Estimates for ideal, clean interfaces

[ML-predicted r²SCAN+rVV10] cubic Na(111)/cubic ScPt(111) interface: work of separation = 1.48 J m⁻²
[ML-predicted r²SCAN+rVV10] Pm-3m PrB6(111) on P312 SrGeTeO6(0001) (remark: this method failed a lab check: work of separation): work of separation = 0.64 J m⁻²
[ML-predicted r²SCAN+rVV10] orthorhombic Ag₃Sn(001)/hexagonal Sm(0001) interface: work of separation = 2.37 J m⁻²
[ML-predicted r²SCAN+rVV10] Fm-3m Rh(111) on P4/mcc TaTe4(100): work of separation = 1.62 J m⁻²
[ML-predicted r²SCAN+rVV10] Pm-3m BaMoO3(110) on Pm-3m NiAl(110): work of separation = 1.39 J m⁻²
[ML-predicted r²SCAN+rVV10] trigonal CaI₂(0001)/cubic Cu₂O(111) interface: work of separation = 0.31 J m⁻²
[ML-predicted r²SCAN+rVV10] P4/mmm NbRu(110) on Pnma PdSi(101): work of separation = 3.81 J m⁻²
[ML-predicted r²SCAN+rVV10] tetragonal BaHI(001)/tetragonal CuAlSe₂(110) interface: work of separation = 0.19 J m⁻²
[ML-predicted r²SCAN+rVV10] C2/c LaNbO4(110) on P-3m1 TiS2(0001): work of separation = 0.48 J m⁻²
[ML-predicted r²SCAN+rVV10] cubic Ni₃Si(110)/orthorhombic TaB(010) interface: work of separation = 5.39 J m⁻²
[ML-predicted r²SCAN+rVV10] trigonal SrZn₂P₂(0001)/cubic BaSnO₃(100) interface: work of separation = 1 J m⁻²
[ML-predicted r²SCAN+rVV10] Pnnm Ti2Se(010) on Cmcm InVO4(010) (remark: this method failed a lab check: work of separation): work of separation = 3.17 J m⁻²
[ML-predicted r²SCAN+rVV10] cubic Nb₃Au(100)/cubic ZrB₁₂(100) interface: work of separation = 5.42 J m⁻²
[ML-predicted r²SCAN+rVV10] hexagonal YCu₅(101̄0)/cubic ThRh₃(100) interface: work of separation = 4.64 J m⁻²
[ML-predicted r²SCAN+rVV10] cubic AlSb(110)/cubic Li₃NbO₄(110) interface: work of separation = 0.67 J m⁻²
[ML-predicted r²SCAN+rVV10] P4/mmm BaNb7O9(001) on F-43m NbFeSb(100) (remark: this method failed a lab check: work of separation): work of separation = 1.7 J m⁻²
[ML-predicted r²SCAN+rVV10] tetragonal Cu₂ZnGeS₄(110)/orthorhombic Sr₂GeSe₄(100) interface: work of separation = 0.9 J m⁻²
[ML-predicted r²SCAN+rVV10] orthorhombic LaRhO₃(110)/GaSe(0001) [P6̄m2] interface: work of separation = 0.48 J m⁻²
[ML-predicted r²SCAN+rVV10] Fm-3m Rh(110) on Fm-3m Ni(100): work of separation = 4.24 J m⁻²
[ML-predicted r²SCAN+rVV10] Fm-3m Al(110) on R-3 ZnPtF6(01-12) (remark: this method failed a lab check: work of separation): work of separation = 1.45 J m⁻²
[ML-predicted r²SCAN+rVV10] Bi(0001)–ZnF₂(100) interface (remark: this method has passed no lab check, and failed one on pairs that react): work of separation = 0.28 J m⁻²
[ML-predicted r²SCAN+rVV10] tetragonal In(110)/rhombohedral YOF(0001) interface (remark: this method failed a lab check: work of separation): work of separation = 0.28 J m⁻²
[ML-predicted r²SCAN+rVV10] hexagonal Zr₅Al₃C(0001)/cubic CdS(111)A interface (remark: this method failed a lab check: work of separation): work of separation = 2.16 J m⁻²
[ML-predicted r²SCAN+rVV10] I-42m V3S(100) on P21/m TiS3(10-1) (remark: this method failed a lab check: work of separation): work of separation = 2.8 J m⁻²